Machine-learning estimates, not calculations

- film of TiAl(001) on Ni₂Si(100): ML-estimated r2SCAN+rVV10 interface separation energy 4.64 J m-2
- film of CuRhO₂(011̄2) on LaOBr(001): ML-estimated r2SCAN+rVV10 interface separation energy 0.56 J m-2
- film of Ni₅Ge₃(100) on InAs(110): ML-estimated r2SCAN+rVV10 (remark: this method failed a lab check: work of separation) interface separation energy 1.89 J m-2
- film of PtGe(011) on Y₄C₅(100): ML-estimated r2SCAN+rVV10 interface separation energy 2.15 J m-2
- film of Zr₅Al₃C(101̄0) on Mn₅Ge₃(101̄0): ML-estimated r2SCAN+rVV10 interface separation energy 2.77 J m-2
- film of YCuS₂(100) on RbLaO₂(101̄4): ML-estimated r2SCAN+rVV10 interface separation energy 0.5 J m-2
- P21/m MoTe2(001) on Pnma Ni2Ge(101): ML-estimated r2SCAN+rVV10 interface separation energy 1.07 J m-2
- film of Pd₂Si(101̄0) on Cu₂CdSiSe₄(110): ML-estimated r2SCAN+rVV10 (remark: this method failed a lab check: work of separation) interface separation energy 1.04 J m-2
- film of CuSe₂(010) on NbSb₂(201̄): ML-estimated r2SCAN+rVV10 interface separation energy 0.72 J m-2
- film of RbDyO₂(101̄4) on Ca₂Si(011): ML-estimated r2SCAN+rVV10 interface separation energy 1.02 J m-2
- Fm-3m MgO(100) on F-43m NbRuSb(100): ML-estimated r2SCAN+rVV10 interface separation energy 0.95 J m-2
- Pm-3m BaZrO3(100) on P-4m2 InGaP2(100) [zincblende (110)]: ML-estimated r2SCAN+rVV10 interface separation energy 0.77 J m-2
- BaO-ended cubic perovskite-structured BaTiO₃(001)/CuAu(101) interface: ML-estimated r2SCAN+rVV10 (remark: this method failed a lab check: a work of adhesion's change between two substrates) work of interfacial separation per unit area 0.74 J m-2
- P63/mmc Ti2GaC(0001) on Pm-3m HoTl(110): ML-estimated r2SCAN+rVV10 interface separation energy 3.12 J m-2
- film of SrRuO₃(010) on Ga₂AsP(001) [zincblende (100)]: ML-estimated r2SCAN+rVV10 (remark: this method failed a lab check: work of separation) interface separation energy 2.06 J m-2
- film of ZrRu(110) on AlF₃(0001): ML-estimated r2SCAN+rVV10 (remark: this method failed a lab check: work of separation) interface separation energy 1.79 J m-2
- film of ScAl₃(110) on Zr₅Al₃C(101̄0): ML-estimated r2SCAN+rVV10 interface separation energy 2.49 J m-2
- film of AuSn₄(010) on NbIr(101): ML-estimated r2SCAN+rVV10 interface separation energy 2.5 J m-2
- Pnma NiSi(001) on I4/mcm Mo5Si3(100): ML-estimated r2SCAN+rVV10 interface separation energy 4.33 J m-2
- film of LiTl(110) on BaZnF₄(010): ML-estimated r2SCAN+rVV10 (remark: this method failed a lab check: work of separation) interface separation energy 0.67 J m-2
- Pnma Pt2Ge3(001) on P4/nmm BaHI(001): ML-estimated r2SCAN+rVV10 (remark: this method failed a lab check: work of separation) interface separation energy 0.34 J m-2
- film of NiMnSb(100) on RbPrSe₂(101̄1): ML-estimated r2SCAN+rVV10 (remark: this method failed a lab check: work of separation) interface separation energy 0.86 J m-2
- film of FeAl₃Si₂(110) on ScB₂(101̄1): ML-estimated r2SCAN+rVV10 interface separation energy 3.07 J m-2
- N-ended TaN(0001) (tungsten carbide type)/Sr(001) interface: ML-estimated r2SCAN+rVV10 (remark: this method has passed no lab check, and failed one on pairs that react) work of interfacial separation per unit area 3.38 J m-2